1. largely disordered Cd on amorphous HfO2 with 7 O/nm² between them: ML-r2SCAN (remark: a learned potential made the glass) work of adhesion W<sub>ad</sub> for rigid separation 3.37 J m⁻²
2. Ba<sub>3</sub>Mg/Al<sub>2</sub>O<sub>3</sub> interface: ML-r2SCAN (remark: a learned potential made the glass) work of adhesion W<sub>ad</sub> for rigid separation 2.43 J m⁻²
3. crystalline Hf<sub>3</sub>ZrC<sub>4</sub>/Al<sub>2</sub>O<sub>3</sub> interface: ML-r2SCAN (remark: a learned potential made the glass) work of adhesion W<sub>ad</sub> for rigid separation 1.49 J m⁻²
4. Cr3Sn on amorphous SiO2: ML-r2SCAN (remark: a learned potential made the glass) work of adhesion W<sub>ad</sub> for rigid separation 0.16 J m⁻²
5. Lu3Sn on amorphous ZrO2: ML-r2SCAN (remark: a learned potential made the glass) work of adhesion W<sub>ad</sub> for rigid separation 4.10 J m⁻²
6. HfW on amorphous ZrO2 with 4.5 O/nm² between them: ML-r2SCAN (remark: a learned potential made the glass) work of adhesion W<sub>ad</sub> for rigid separation 4.07 J m⁻²
7. Fe<sub>3</sub>La/SiO<sub>2</sub> interface: ML-r2SCAN (remark: a learned potential made the glass) work of adhesion W<sub>ad</sub> for rigid separation 2.03 J m⁻²
8. Cu<sub>3</sub>Au/Al<sub>2</sub>O<sub>3</sub> interface, interfacial oxygen 4.5 nm⁻²: ML-r2SCAN (remark: a learned potential made the glass) work of adhesion W<sub>ad</sub> for rigid separation 2.37 J m⁻²
9. Y<sub>3</sub>Au/ZrO<sub>2</sub> interface, interfacial oxygen 7 nm⁻²: ML-r2SCAN (remark: a learned potential made the glass) work of adhesion W<sub>ad</sub> for rigid separation 4.19 J m⁻²
10. LuPt/HfO<sub>2</sub> interface, interfacial oxygen 4.5 nm⁻²: ML-r2SCAN (remark: a learned potential made the glass) work of adhesion W<sub>ad</sub> for rigid separation 3.98 J m⁻²
11. largely disordered ScTc on amorphous Al2O3: ML-r2SCAN (remark: a learned potential made the glass) work of adhesion W<sub>ad</sub> for rigid separation 4.43 J m⁻²
12. crystalline Mo<sub>3</sub>Pd/Al<sub>2</sub>O<sub>3</sub> interface: ML-r2SCAN (remark: a learned potential made the glass) work of adhesion W<sub>ad</sub> for rigid separation 2.12 J m⁻²